Output of a DFT surrogate for materials that may not exist:

[ML-r²SCAN+rVV10] Cr2AsTe6 (P-31m): states at the Fermi level = 0.39 per eV per atom
[ML-r²SCAN] TeRuAl2 (P4/mmm): elastic constant (C13) = 36 GPa
[ML-r²SCAN] In-Ag-Zn compound In6AgZn5 (Cmmm): wavelength (dip in reflectance) = 622 nm
[ML-r²SCAN] Mg-Au-Ga compound Mg2Au6Ga (Fm-3m): permittivity at 633 nm (ε2) = 16
[ML-r²SCAN+rVV10] Ta-Mo compound Ta4Mo3 (P6/mmm): states at Fermi level = 0.7 per eV per atom
[ML-r²SCAN+rVV10] KLaP2S6 (P21), at 300 K: isochoric heat capacity = 1.4 MJ/(m³ K)
[ML-HSE] C4H8F4WN2O4Zn (P3121): estimated least direct gap = 4.8 eV
[ML-r²SCAN] Ca5Al3Zn4Co4Ge4 (R-3m): resistivity times mean free path = 37 ×10⁻¹⁶ Ω m²
[ML-r²SCAN+rVV10] barium scandium sulfide Ba3Sc3S5 (P-3), neutral barium-site vacancy, Ba-rich: unrelaxed formation energy = 2.4 eV
[ML-r²SCAN] magnesium zinc indium selenide Mg3Zn7In4Se15 (Cm), neutral magnesium-site vacancy: change of the net moment by a vacancy = 0.00 μB
[ML-r²SCAN shifted to the HSE06 gap] rubidium sodium lanthanum fluoride Rb2NaLaF6 (Fm-3m): refractive index at 589 nm = 1.4
[ML-r²SCAN+rVV10 shifted to the HSE06 gap] Be4H5O2N3 (P21): direct absorption at 589 nm = 0 per μm
[ML-r²SCAN+rVV10 shifted to the HSE06 gap] K2AuAsSe4 (P21/m): efficiency of an ideal solar cell 0.5 μm thick by direct absorption = 23 %
[ML-r²SCAN] In-Sn-Bi compound In9Sn2Bi (P4/mmm): reflectance (633 nm) = 85 %
[ML-r²SCAN with spin–orbit coupling] Gd3CBr5 (P-1): r2SCAN gap with the coupling = 0.6 eV
[ML-r²SCAN] hexagonal promethium oxide(11-22) slab: filled surface states above valence top = 0.23 eV
[ML-r²SCAN shifted to the HSE06 gap] hafnium tungsten oxide Hf7WO16 (C2/c): estimated onset above band gap = 0.61 eV
[ML-r²SCAN+U shifted to the HSE06 gap] Sr3HfSn2O9 (P-3m1): Abbe number = 44
[ML-r²SCAN, against HSE06's band edges] indium gallium oxide InGa3O6 (P-1), antimony interstitial: defect's deepest level, from the nearer band edge = 1.4 eV
[ML-r²SCAN+rVV10] strontium bismuth oxide SrBi2O4 (C2/m), at 300 K: lattice thermal conductivity in 100 nm grains = 2.4 W/(m K)
[ML-r²SCAN] Mg4Ga8GeAs8P4 (I-4): cohesive energy = 3.3 eV/atom
[ML-r²SCAN] Sr2Cu3Si5Ni4Pd2 (P2/m): interband ε2 (2 eV) = 14
[ML-r²SCAN+U] BaMn3(P2O7)2 (P21/c): distance to the next conduction band of its spin = 0.5 eV
[ML-r²SCAN+rVV10 shifted to the HSE06 gap] Co2H11C9ClO10 (C2): onset of direct absorption at 1 per μm = 4.2 eV